Approximate values: calculated results with some random noise added.

For Co alloyed with Ga (T = 750 K), the GB segregation free energy expected from approximate r2SCAN is -0.2 eV.
The predicted segregation energy per defect for the S-doped Cu Σ9(221) grain boundary (open substitutional site, 2× cell), using approximate r2SCAN (VASP, on a learned potential's structure, cutoff ev: 450, mesh ang: 32), is about -0.5 eV.
Q: What is the approximate HSE06 migration energy along [0 0 1] for vanadium hopping between interstitial positions in rutile SnO2 (+4 charge state, unpaired electrons: 1)? A: about 1.2 eV.
Approximate PBE0 E_bind (positive means attraction) for Hf_{Y}^{+} + Vac_{Y}^{3-} -> (Hf_{Y}–Vac_{Y})^{2-} for Hf replacing Y paired with an Y vacancy defect in cubic Y2O3 (#206): 0.91 eV.
For AlP0.8125As0.1875/Ga0.6875Al0.3125P, coherently strained to (001)-oriented GaP, the band offset CBM(second layer) − CBM(first layer) expected from approximate HSE06 + spin-orbit coupling is 0.18 eV.
If approximate HSE06 is used for C replacing Si paired with Mg replacing Si in alpha-quartz SiO2 (remark: C_Si–Mg_Si can rearrange into a lower defect), the resulting (0/-) CTL above the VBM is about 2.21 eV.
With exchange and correlation described by approximate HSE06 + spin-orbit coupling, the band offset VBM(first layer) − VBM(second layer) for InSb0.375As0.625/InSb0.1875As0.8125, coherently strained to (001)-oriented GaSb (remark: a layer has next to no gap) is 0.2 eV.
The predicted E_bind (positive means attraction) for neutral defects for Ge on a lattice site paired with Cl in an interstitial position in Si, using approximate HSE06, is -0.5 eV.
The approximate r2SCAN result for the activation energy for diffusion of vacancy-assisted diffusion of substitutional Re on Ta sites in bcc Ta is about 4.90 eV.
If approximate r2SCAN is used for vacancy-assisted diffusion of substitutional Co on Ag sites in Ag, the resulting barrier to long-range migration in three dimensions is about 0.1 eV.
If you need the hole barrier height for the Au2Pb/Si(001) metal-semiconductor junction (remark: this method failed its lab check), approximate r2SCAN with HSE06 band edges gives about 0.0 eV.
In the case of C replacing O paired with Sn replacing In in bixbyite In2O3 (remark: C_O–Sn_In(+5) may not be converged), the metastable (5+/4+) CTL above the VBM from approximate r2SCAN is about 1.76 eV.
The short answer is that the approximate r2SCAN+rVV10 with HSE06 band edges band offset CBM(top layer) − CBM(bottom layer) for antimonene on WS2 is 0.66 eV.
If approximate r2SCAN is used for interfacial S occupying As or P lattice sites in the In0.5Ga0.5P/GaAs(001) heterostructure (0.78×10¹⁴ per cm²), the resulting segregation energy E_seg from the GaAs interior is -0.13 eV.
Approximate r2SCAN+rVV10 with HSE06 band edges | Ba3As2O8(01-12) on a GaAs(110) substrate | band offset VBM(film) − VBM(substrate) | -3.79 eV
Based on approximate HSE06, the (+/-) CTL above the VBM for Al replacing Si paired with an O vacancy defect in alpha-quartz SiO2 is estimated at about 4.21 eV.
